Machine-learning estimates, not calculations

* Pm-3m HoRh(110) on Pnma SrH2(100): ML-estimated r2SCAN+rVV10 (remark: this method failed a lab check: work of separation) work per unit area to separate the interface into two free surfaces 1.49 J/m2